Learned estimates of DFT results for possibly hypothetical materials (not simulated directly):

crystal; symmetry; system; theory; remark; result
HfBi2Mo4O16; P4mm; -; ML-r²SCAN+rVV10; -; formation energy -2.1 eV per atom
cubic BaF2; Fm-3m; K on the Ba site; ML-HSE06; further charges may be stable; transition level above valence band (0/-1) 1.3 eV
orthorhombic S2SeY2 (210); Pnma; -; ML-r²SCAN+rVV10; -; surface energy 0.8 J/m²
tetragonal Ag2S4SnZn; I-4; Cr on the Sn site; ML-HSE06; further charges may be stable; transition level above valence band (+1/0) 0.0 eV
monoclinic O4Tl2W; C2; -; ML-r²SCAN+rVV10; -; electron effective mass 1.3 electron masses
amorphous Ga58Si22W20 oxide; -; -; ML-r²SCAN+rVV10; a learned potential made the glass; density 4.5 g/cm³
double-layer La2TeI2; -; -; ML-r²SCAN+rVV10; this method failed a lab check; work of separation 0.21 J/m²
β-Al0.25In0.25Ga1.5O3/β-(AlxGa1−x)2O3 (x = 0.375) on a (−201) β-Al0.5Ga1.5O3 substrate; -; -; an ML model of a dielectric-dependent hybrid + SOC; this method failed a lab check; hole barrier from the first layer into the second 0.3 eV
tetragonal AgLaOS (102); P4/nmm; -; ML-r2SCAN; -; ionization energy 4.3 eV
Se-S-Ga-As glass (13 at.% S, 8 at.% Ga and 8 at.% As, balance Se); -; -; an ML model of a learned potential; -; density 4.0 g/cm³
monoclinic CaCs2Nb2O7; C2/m; -; ML-HSE06; -; estimated band gap 3.4 eV
orthorhombic O7V3Zn (110); Pnma; from the bulk band edges; ML-r²SCAN+U; -; ionization energy 6.2 eV